Machine-learning estimates for real and hypothetical materials.

- C₉H₁₀N₄Ga₄ (space group Cmce): ML-r²SCAN+rVV10 distance to the next valence band 0.00 eV